Estimates for ideal, clean interfaces

We ran ML-r²SCAN+rVV10 on CuAu(101)/FeB(210) and found that its ideal work of separation (W_sep) is 2.53 J/m^2.